Output of a DFT surrogate for real and hypothetical materials (not simulated directly)

ML-r2SCAN+rVV10 shifted to the HSE06 gap predicts that ordered Rb0.5Cs1.5Te (space group P-4m2, no. 115) has a direct absorption onset at α = 10 μm⁻¹ of 3.42 eV. ML-HSE06 hybrid DFT gives BaAl2S4 (space group Cc) a reflectance R (hν < Eg) of 0.116. ML-r2SCAN shifted to the HSE06 gap gives Rb2Ca2WO6 (space group C2/m, no. 12) a direct optical absorption coefficient α at λ = 589 nm of 0.0 per μm. ML-r2SCAN meta-GGA gives PdSnF6 (space group R-3, no. 148) (calculated at 300 K) a phonon thermal conductivity for a grain size of 100 nm of 3.88 W m-1 K-1.